Surrogate-model predictions

{"compound": "Cr(110) on top of Ga-ended 211 MAX-type Ti₂GaC(0001)", "method": "surrogate r²SCAN+rVV10", "remark": "this method has passed no lab check, and failed one on pairs that react", "work of separation (WoS) [J/m2]": 3.83}
{"compound": "C2/m Ga₂O₃(100)/Pnnm FeSe₂(101) stack", "method": "surrogate r²SCAN+rVV10", "work of interfacial separation [J/m2]": 0.43}
{"compound": "P-6m2 ZrTe(10-11)/Pnma PdSi(011) stack", "method": "surrogate r²SCAN+rVV10", "work of interfacial separation [J/m2]": 2.43}
{"compound": "P6/mmm YCu5(10-10) on Cmcm Ta3N5(001)", "method": "surrogate r²SCAN+rVV10", "remark": "this method failed a lab check: work of separation", "work of interfacial separation [J/m2]": 2.99}
{"compound": "P63/mmc SrIn2P2(10-10) on I4/mmm Tb2O2Te(103)", "method": "surrogate r²SCAN+rVV10", "work of interfacial separation [J/m2]": 0.6}
{"compound": "Pd(001) on top of CrB-type YSi(010)", "method": "surrogate r²SCAN+rVV10", "remark": "this method has passed no lab check, and failed one on pairs that react", "work of separation (WoS) [J/m2]": 3.74}
{"compound": "TiN(001) on top of antifluorite-type Li₂O(110)", "method": "surrogate r²SCAN+rVV10", "remark": "this method failed a lab check: a work of adhesion's change between two substrates", "work of separation (WoS) [J/m2]": 0.89}
{"compound": "Fddd TiGe₂(010)/Cmce Ga(001) stack", "method": "surrogate r²SCAN+rVV10", "work of interfacial separation [J/m2]": 1.51}